an ML model of the study of adsorption in HSE06 (starting from r2SCAN's structures) predicts that the (001) surface of V8GaSn7As8 (space group Pmm2) has a hydrogen adsorption energy calculated with the HSE06 hybrid functional of -0.10 eV. ML-RPBE predicts that the (112) surface of Rh2HfGa (space group I4/mmm) has a ΔE_H (RPBE) of -0.40 eV. ML-r²SCAN predicts that the VInSi(2-1-11) surface (space group P3212) has a NH3 adsorption energy using the regularized-restored SCAN (r²SCAN) functional of -0.96 eV. ML-RPBE predicts that the YMgCo2Ni2(1 1 0) surface (space group Imm2) has an E_ads of OH (RPBE) of -1.62 eV. ML-RPBE gives the YScPdCu(0 0 1) surface (space group Amm2) a ΔE_H (RPBE) of -0.55 eV. ML-RPBE predicts that the TiSbRe2(0 1 0) surface (space group Cmmm) has a ΔE_H (RPBE) of -0.38 eV. ML-RPBE gives the ZrAcN2(1 1 0) surface (space group P4/mmm) a ΔE_S (RPBE) of -1.98 eV. ML-r²SCAN predicts that the V6N5(2-1-14) surface (space group P3112) has an OH adsorption energy using the regularized-restored SCAN (r²SCAN) functional of -1.46 eV. ML-RPBE predicts that the ZrCu2Zn(1 1 0) surface (space group Fm-3m) has an E_ads of OOH (RPBE) of 1.95 eV. ML-RPBE gives the WGeSr(1 0 0) surface (space group C2/m) an E_ads of CO (RPBE) of -0.75 eV. an ML model of the study of adsorption in HSE06 (starting from r2SCAN+rVV10's structures) gives the (100) surface of LiAlSnS4 (space group I-4) an E_ads of CO (HSE06) of -0.38 eV. ML-r²SCAN predicts that the NbTiGe(0 0 1) surface (space group I4/mmm) has a r²SCAN adsorption energy of S of -2.18 eV. an ML model of the study of adsorption in HSE06+D4 (starting from r2SCAN's structures) predicts that the Ag3NbSe4(1 1 0) surface (space group P-43m) has a S* adsorption energy ΔE_ads (hybrid DFT, HSE06+D4) of 0.30 eV. ML-RPBE gives the (001) surface of Ti3Ga5 (space group C2/m) an E_ads of OH (RPBE) of -0.46 eV. an ML model of the study of adsorption in HSE06 (starting from r2SCAN's structures) gives the (100) surface of Cs3GeAsSe5 (space group P21/c) an E_ads of CO (HSE06) of -0.07 eV. an ML model of the study of adsorption in HSE06 (starting from r2SCAN's structures) gives the Co5Ge2B(1 0 3) surface (space group I4/mcm) an E_ads of CO (HSE06) of -1.84 eV. ML-RPBE gives the Dy3Se2(01-15) surface (space group R-3m) an E_ads of OH (RPBE) of -2.42 eV. ML-RPBE gives the Mn3Ge3Ir4Rh2(1 3 0) surface (space group Imm2) a ΔE_N (RPBE) of -0.11 eV. an ML model of the study of adsorption in HSE06 (starting from r2SCAN's structures) gives the WNi14Ge(0 0 1) surface (space group P4/mmm) a hydrogen adsorption energy calculated with the HSE06 hybrid functional of -0.71 eV. an ML model of the study of adsorption in HSE06 (starting from r2SCAN's structures) gives the Nb7Zn3Cu9Si6Mo2(0 0 1) surface (space group P1) an E_ads of CO (HSE06) of -1.92 eV. an ML model of the study of adsorption in HSE06 (starting from r2SCAN's structures) predicts that the GdCaO2(0 0 1) surface (space group P21/m) has an E_ads of CO (HSE06) of -1.03 eV. an ML model of the study of adsorption in HSE06+D4 (starting from r2SCAN's structures) gives the BaGa2Sb2O7(11-20) surface (space group R32) a H* adsorption energy ΔE_ads (hybrid DFT, HSE06+D4) of -0.04 eV. ML-r²SCAN gives the (100) surface of Li2CdSiTe4 (space group I-42m) a r²SCAN adsorption energy of H of 0.82 eV. an ML model of the study of adsorption in HSE06+D4 (starting from r2SCAN's structures) gives the Y2Co2Ga(0 4 1) surface (space group Cmmm) a F* adsorption energy ΔE_ads (hybrid DFT, HSE06+D4) of -2.68 eV. ML-r²SCAN predicts that the Ag6CrF12(0001) surface (space group R-3) has a r²SCAN adsorption energy of O of 2.95 eV. an ML model of the study of adsorption in HSE06 (starting from r2SCAN+rVV10's structures) predicts that the (110) surface of Sc3Co (space group Fm-3m) has an oxygen adsorption energy calculated with the HSE06 hybrid functional of -3.49 eV. ML-r²SCAN predicts that the (001) surface of HfPdIn (space group Pmma) has a H2O adsorption energy using the regularized-restored SCAN (r²SCAN) functional of -0.61 eV. ML-RPBE predicts that the Ca2Ti2O5Se2(1 0 0) surface (space group C2/m) has a ΔE_O (RPBE) of 1.87 eV. ML-RPBE predicts that the Ti6As2RhN2(1 3 0) surface (space group Cmcm) has a ΔE_N (RPBE) of -1.59 eV. ML-RPBE predicts that the Ni8In4MoSe8(0001) surface (space group P63/mmc) has a ΔE_C (RPBE) of 3.28 eV. ML-RPBE predicts that the Th2Se3(3 0 1) surface (space group Pnma) has a ΔE_N (RPBE) of -2.08 eV. ML-r²SCAN predicts that the Cu3NiPd2O6(2 1 2) surface (space group Pmmm) has a H2O adsorption energy using the regularized-restored SCAN (r²SCAN) functional of -1.08 eV.